These calculated values have been blurred a little, so none is exact.

This section concerns Al substituting for Si next to Al substituting for Si in sinoite (disilicon dinitride oxide), whose binding energy of the complex (positive = bound) for Al_Si⁻¹ + Al_Si⁰ ⇌ (Al_Si–Al_Si)⁻¹ in approximate r²SCAN is about -0.2 eV.
When O on N's site next to interstitial N in wurtzite AlN (P63mc) (remark: O_N–N_i(+3) is lower with its parts further apart; the host may rearrange around O_N–N_i(+3)) is treated with approximate HSE, the binding energy of the complex (positive = bound) for Fermi level at the valence band maximum is -2.0 eV.
This section concerns a Te substitutional next to an interstitial N atom in diamond cubic elemental silicon, whose binding energy of the complex (positive = bound) for Fermi level at the conduction band minimum in approximate HSE is 1.19 eV.
Estimated binding energy of the complex (positive = bound) for Si_Al⁺¹ + Sr_La⁻¹ ⇌ (Si_Al–Sr_La)⁰ for Si on Al's site next to Sr on La's site in rhombohedral LaAlO3 (R-3c) (approximate HSE): 0.50 eV.
The approximate HSE number for the binding energy of the complex (positive = bound) for C_O⁰ + Ti_Ga⁺¹ ⇌ (C_O–Ti_Ga)⁺¹ of C on O's site next to Ti on Ga's site in beta-Ga2O3 (C2/m) is about 0.1 eV.
This section concerns Ge substituting for Zr next to an O vacancy in baddeleyite (zirconium oxide), whose binding energy of the complex (positive = bound) for Fermi level at the host's own trapped hole's level in approximate HSE is about 0.77 eV.
Within the approximate HSE approximation, the binding energy of the complex (positive = bound) for Fermi level at the conduction band minimum for Nb substituting for Hf next to Sc substituting for Hf in m-hafnium dioxide takes the value about -0.28 eV.
Approximate HSE puts the binding energy of the complex (positive = bound) for N_O⁺¹ + N_O⁺¹ ⇌ (N_O–N_O)⁺² for N substituting for O next to N substituting for O in rocksalt magnesium monoxide at about 2.91 eV.
Property: binding energy of the complex (positive = bound) for Mg_Hf⁻² + N_O⁺² ⇌ (Mg_Hf–N_O)⁰; system: Mg substituting for Hf next to N substituting for O in monoclinic hafnium dioxide (P2₁/c, No. 14); approximate HSE value: about 2.11 eV.
If you need the binding energy of the complex (positive = bound) for Fermi level at the valence band maximum for a B substitutional next to a Mg substitutional in diamond (carbon), approximate HSE gives about 3.10 eV.
Checked the approximate HSE binding energy of the complex (positive = bound) for Be_Ga⁻¹ + Li_Ga⁻² ⇌ (Be_Ga–Li_Ga)⁻³ for Be substituting for Ga next to Li substituting for Ga in β-gallia (C2/m, No. 12) and got about -0.56 eV.
The binding energy of the complex (positive = bound) for Sn_Ga⁺¹ + Oᵢ⁻² ⇌ (Sn_Ga–Oᵢ)⁻¹ for Sn substituting for Ga next to a native O interstitial in InGaZnO₄ (indium gallium zinc oxide) (P2/m, No. 10, ordered alloy phase), according to approximate PBE0, is about 1.63 eV.
If you need the binding energy of the complex (positive = bound) for Mg_Si⁻² + Hᵢ⁺¹ ⇌ (Mg_Si–Hᵢ)⁻¹ for Mg on Si's site next to interstitial H in 4H-SiC (P63mc), approximate HSE gives 2.33 eV.
Result for As substituting for N next to Mn substituting for Ga in wurtzite gallium mononitride (P6₃mc, No. 186), approximate r²SCAN level, binding energy of the complex (positive = bound) for As_N⁰ + Mn_Ga⁺¹ ⇌ (As_N–Mn_Ga)⁺¹: about 1.0 eV.
If you need the binding energy of the complex (positive = bound) for La_Ca⁻¹ + Na_Ca⁻¹ ⇌ (La_Ca–Na_Ca)⁻² for La on Ca's site next to Na on Ca's site in CaF2 (Fm-3m) (remark: the host may rearrange around La_Ca–Na_Ca(-2); the host may rearrange around La_Ca(-1)), approximate HSE gives -0.33 eV.
Within the approximate r²SCAN approximation, the binding energy of the complex (positive = bound) for Ta_Sn⁺¹ + V_Sn⁻¹ ⇌ (Ta_Sn–V_Sn)⁰ for Ta substituting for Sn next to a Sn vacancy in rutile tin(IV) oxide (P4₂/mnm, No. 136) (remark: the host may rearrange around Ta_Sn–v_Sn(0); Ta_Sn–v_Sn can rearrange into a lower defect; the host may rearrange around v_Sn(-1); v_Sn can rearrange into a lower defect) takes the value 2.20 eV.
Entry for Al on Zr's site next to Mg on Zr's site in monoclinic ZrO2 (P21/c) (remark: the host may rearrange around Al_Zr–Mg_Zr(+1); the host may rearrange around Mg_Zr(+1)): approximate HSE binding energy of the complex (positive = bound) for Al_Zr⁰ + Mg_Zr⁺¹ ⇌ (Al_Zr–Mg_Zr)⁺¹ = about 0.84 eV.
